Estimated by a model fitted to DFT

surrogate HSE06 run on diamond, substitutional Mg on the C sublattice beside Co at a C site (remark: shallow levels aren't counted) finished: thermodynamic charge transition level (0/-1) from the valence band = 3.26 eV
estimated HSE06 run on orthorhombic Si2N2O, one Be atom in place of a host Si atom paired with a single B atom replacing Si at nearest-neighbour distance (remark: shallow levels aren't counted) finished: +1/0 level, VBM-referenced = 0.35 eV